Estimates for ideal, clean interfaces

When trigonal Ti6O(0001)/orthorhombic Al4CO4(110) is calculated with estimated r2SCAN+rVV10 (remark: this method failed a lab check: work of separation), the work of interfacial separation is 2.2 J m⁻².

When zircon-type HfSiO4(101)/cubic SnTe(110) is calculated with estimated r2SCAN+rVV10, the work of interfacial separation is 0.9 J m⁻².

We ran estimated r2SCAN+rVV10 on cubic Ge(100)/cubic SrO(100) and found that its work of interfacial separation is 0.7 J m⁻².

We ran estimated r2SCAN+rVV10 on orthorhombic NiSi(001)/α-ThSiO4(110) (remark: this method failed a lab check: work of separation) and found that its work of interfacial separation is 1.9 J m⁻².

When C2/m HgCdO2(010) on P63/mmc Sc2O2S(0001) is calculated with estimated r2SCAN+rVV10, the work of interfacial separation is 0.8 J m⁻².

We ran estimated r2SCAN+rVV10 on trigonal Ag2F(10-10)/rutile RuO2(101) and found that its work of interfacial separation is 1.3 J m⁻².

We ran estimated r2SCAN+rVV10 on F-43m CdS(100) on Pnnm FeAs2(101) and found that its work of interfacial separation is 1.2 J m⁻².

When I4/mcm Pt3Ge(112) on Pnma YScO3(001) is calculated with estimated r2SCAN+rVV10 (remark: this method failed a lab check: work of separation), the work of interfacial separation is 2 J m⁻².

When cubic LaH2(111)/cubic Ca(110) is calculated with estimated r2SCAN+rVV10, the work of interfacial separation is 0.8 J m⁻².

We ran estimated r2SCAN+rVV10 on fcc Au(100)/fcc Pd(111) and found that its work of interfacial separation is 3 J m⁻².

When Pm-3m Ti3AlN(100) on Pm-3m NbO(100) is calculated with estimated r2SCAN+rVV10, the work of interfacial separation is 5 J m⁻².

We ran estimated r2SCAN+rVV10 on tetragonal NbPd3(112)/trigonal La2O2Se(0001) (remark: this method failed a lab check: work of separation) and found that its work of interfacial separation is 1.7 J m⁻².

We ran estimated r2SCAN+rVV10 on cubic K2Se(110)/rhombohedral NaScO2(10-14) and found that its work of interfacial separation is 0.4 J m⁻².

When cubic BaSnO3(110)/cubic RbAu(110) is calculated with estimated r2SCAN+rVV10, the work of interfacial separation is 1.1 J m⁻².

When cubic CdS(100)/orthorhombic CaZrO3(010) is calculated with estimated r2SCAN+rVV10, the work of interfacial separation is 1.2 J m⁻².

We ran estimated r2SCAN+rVV10 on R-3c LaCuO3(11-20) on P63/mmc Ti2GaN(0001) and found that its work of interfacial separation is 7.5 J m⁻².

When hexagonal LiPd(10-11)/orthorhombic Cu2SnTe3(121) is calculated with estimated r2SCAN+rVV10, the work of interfacial separation is 2 J m⁻².

We ran estimated r2SCAN+rVV10 on orthorhombic LaAsTe(101)/orthorhombic PdP2O6(010) and found that its work of interfacial separation is 1 J m⁻².

We ran estimated r2SCAN+rVV10 on tetragonal Ni3P(110)/orthorhombic BaCeO3(001) (remark: this method failed a lab check: work of separation) and found that its work of interfacial separation is 1.3 J m⁻².

When tetragonal FeNi(001)/MAX-phase Ti2GaN(0001) is calculated with estimated r2SCAN+rVV10, the work of interfacial separation is 4.8 J m⁻².

We ran estimated r2SCAN+rVV10 on R-3 Pd20Te7(01-12) on Cmcm YGe3(010) and found that its work of interfacial separation is 3.1 J m⁻².

We ran estimated r2SCAN+rVV10 on trigonal Ti3O(0001)/c-BN(110) (remark: this method failed a lab check: work of separation) and found that its work of interfacial separation is 3.9 J m⁻².

We ran estimated r2SCAN+rVV10 on tetragonal Ta3B2(100)/orthorhombic YGe(010) and found that its work of interfacial separation is 3.2 J m⁻².

When cubic Sc3InN(100)/cubic SrF2(110) is calculated with estimated r2SCAN+rVV10 (remark: this method failed a lab check: work of separation), the work of interfacial separation is 0.8 J m⁻².